Within ML-r²SCAN+rVV10, InSbS4 (Imma) (temperature: 300) is found to have a r2SCAN-BTE orientationally averaged lattice thermal conductivity at room temperature in the isotopically pure limit of 5.5 W/m·K.